Learned estimates of DFT results for materials that may not exist (not calculations):

At the ML-r²SCAN level, a Pt3Tc gate electrode on ZrO2, interfacial oxygen 4.5 nm⁻² (remark: a learned potential made the glass; this method failed a lab check) shows an effective workfunction Φ_eff of 5.4 eV.

At the ML-r²SCAN level, a crystalline Mo3Be gate electrode on ZrO2 (remark: a learned potential made the glass; this method failed a lab check) shows an effective workfunction Φ_eff of 3.9 eV.

According to ML-r²SCAN, a (120) slab of Os2PdRu2Pt [Pnnm] has an E_vac − E_F of 5.1 eV.

At the ML-r²SCAN level, the ZnO(10-10)–PtSi interface shows a γ_int of 0.2 J m-2.